Values estimated by a neural network for possibly hypothetical materials (not calculations).

crystal  symmetry  functional  result
tetragonal AmIn$_{3}$S$_{6}$  No. 123  ML-DFT (r2SCAN)  plasma frequency ω$_{p}$ 0.68 eV
hexagonal Co$_{5}$CuGe$_{3}$  No. 193  ML-DFT (r2SCAN)  plasma frequency ω$_{p}$ 2.51 eV
orthorhombic Zr$_{2}$Ti  No. 63  ML-DFT (r2SCAN)  unscreened plasma frequency ω$_{p}$ from the r²SCAN functional 3.06 eV
hexagonal Ca$_{3}$Sn$_{6}$Pd$_{2}$Se$_{3}$  No. 187  ML-DFT (r2SCAN)  plasma frequency ω$_{p}$ 3.48 eV
tetragonal Ta$_{3}$Mg$_{4}$  No. 139  ML-DFT (r2SCAN)  plasma frequency ω$_{p}$ 4.37 eV
Mg5Pd2Si4  Pbam  ML-DFT (r2SCAN)  plasma frequency ω$_{p}$ 4.07 eV
monoclinic Y$_{6}$AlSn$_{2}$Se$_{3}$  No. 12  ML-r2SCAN+rVV10  plasma frequency ω$_{p}$ 2.65 eV
tetragonal LaZrRh$_{2}$  No. 123  ML-DFT (r2SCAN)  plasma frequency ω$_{p}$ 4.71 eV
Ti4VNi3  P4/mmm  ML-DFT (r2SCAN)  plasma frequency ω$_{p}$ 3.17 eV
Mo2C  Pnma  ML-DFT (r2SCAN)  plasma frequency ω$_{p}$ 4.98 eV
monoclinic V$_{2}$Cu$_{3}$Ir$_{3}$  No. 6  ML-DFT (r2SCAN)  plasma frequency ω$_{p}$ 3.16 eV
NbV3Rh2  C2/m  ML-DFT (r2SCAN)  plasma frequency ω$_{p}$ 2.94 eV
Ca2Ni3CdP4  P-4m2  ML-DFT (r2SCAN)  plasma frequency ω$_{p}$ 3.61 eV
monoclinic Rh$_{4}$C$_{2}$O  No. 12  ML-DFT (r2SCAN)  plasma frequency ω$_{p}$ 3.65 eV
orthorhombic Pt$_{4}$InLa$_{3}$  No. 47  ML-DFT (r2SCAN)  plasma frequency ω$_{p}$ 4.10 eV
monoclinic Fe$_{3}$WTi$_{8}$  No. 14  ML-DFT (r2SCAN)  plasma frequency ω$_{p}$ 2.18 eV
monoclinic HfZrCuZn$_{2}$Al  No. 8  ML-DFT (r2SCAN)  plasma frequency ω$_{p}$ 3.38 eV
tetragonal Hf$_{5}$Pt$_{4}$Ag  No. 123  ML-DFT (r2SCAN)  plasma frequency ω$_{p}$ 5.17 eV
tetragonal Sr$_{4}$Cu$_{3}$Cr$_{8}$  No. 115  ML-r2SCAN+rVV10  plasma frequency ω$_{p}$ 2.06 eV
K₂Ni₂US₄  C2/m, monoclinic  ML-DFT (r2SCAN)  plasma frequency ω$_{p}$ 1.11 eV
monoclinic RhInGa$_{4}$  No. 11  ML-DFT (r2SCAN)  plasma frequency ω$_{p}$ 4.96 eV
orthorhombic Sc$_{4}$Cu$_{3}$Au  No. 47  ML-DFT (r2SCAN)  plasma frequency ω$_{p}$ 5.04 eV
orthorhombic Hf$_{7}$TaZn$_{14}$Ni$_{7}$Pt$_{7}$  No. 38  ML-DFT (r2SCAN)  plasma frequency ω$_{p}$ 2.82 eV
cubic Lu$_{3}$SnB  No. 221  ML-DFT (r2SCAN)  plasma frequency ω$_{p}$ 1.82 eV
orthorhombic Hf$_{3}$Ti$_{3}$C$_{3}$SeS$_{2}$  No. 69  ML-DFT (r2SCAN)  plasma frequency ω$_{p}$ 2.97 eV
orthorhombic AgCr(PO$_{4}$)$_{2}$  No. 36  ML-r2SCAN+U  plasma frequency ω$_{p}$ 0.59 eV
hexagonal Y$_{3}$Rh$_{2}$Zn$_{3}$  No. 189  ML-DFT (r2SCAN)  plasma frequency ω$_{p}$ 3.92 eV
FeCoIn2  P4/mmm  ML-DFT (r2SCAN)  plasma frequency ω$_{p}$ 2.87 eV
hexagonal La$_{6}$PdP$_{2}$  No. 189  ML-DFT (r2SCAN)  plasma frequency ω$_{p}$ 1.93 eV
hexagonal Sr$_{4}$In$_{5}$  No. 193  ML-DFT (r2SCAN)  plasma frequency ω$_{p}$ 2.51 eV
Ag4SbS4  Immm  ML-r2SCAN+rVV10  plasma frequency ω$_{p}$ 2.77 eV
tetragonal Co$_{4}$PdSe$_{8}$  No. 139  ML-DFT (r2SCAN)  plasma frequency ω$_{p}$ 2.41 eV